{"formula": "NbMnIr6", "sg": "P4/mmm", "xc": "ML-r2SCAN", "bare plasma frequency ωpl [eV]": 5.15}